Machine-learning estimates, not calculations

1. zinc blende ZnS, F interstitial migration, q = -1: ML-r²SCAN migration barrier 1.24 eV
2. anatase TiO2 in I41/amd, Mg on Ti's site next to interstitial Cu: ML-estimated HSE E_bind for Mg_Ti^+ + Cu_i^2+ -> (Mg_Ti–Cu_i)^3+ (energy cost of separating the pair) 0.23 eV